CaHfSc6Bi4 in P4mm was studied in ML-r2SCAN meta-GGA, where its energy of formation equals -0.6 eV/atom. Within ML-r2SCAN meta-GGA, C6 Ge5 in R3̄m is found to have an energy of formation of 0.3 eV/atom.